Calculated results with some random noise added

zinc-blende GaP, diffusion of the As(P)-Vac(P) complex, q = -1; approximate r2SCAN; three-dimensional migration energy: 2.08 eV
zinc-blende AlAs, tin interstitial migration, q = 0; approximate HSE06; three-dimensional migration energy: 0.95 eV
GeO2 (space group P3121), Ga migration by the interstitial mechanism, α-quartz, charge +3; approximate r2SCAN; [0 0 1] migration barrier: 0 eV
ZnTe (space group F-43m), Al migration by the interstitial mechanism, zinc-blende, charge +3; approximate r2SCAN (remark: In r2SCAN a form with the displaced host atom further from the guest, or the host further rearranged, lies up to 0.5 eV below the lowest compact form); three-dimensional migration energy: 0.99 eV
GaAs (space group F-43m), N migration by the vacancy mechanism, zinc-blende, on As's site, paired with a vacancy of As, charge +1; approximate r2SCAN; three-dimensional migration energy: 2.54 eV
zircon-type HfSiO₄, nitrogen interstitial migration, q = -3; approximate r2SCAN; [0 1 0] migration barrier: 2.02 eV
bixbyite Sc₂O₃, cobalt interstitial migration, q = +1, unpaired electrons: 2; approximate HSE06; three-dimensional migration energy: 1.32 eV
wurtzite AlN, diffusion of the Hf(Al)-Vac(Al) complex, q = -2; approximate r2SCAN; three-dimensional migration energy: 2.86 eV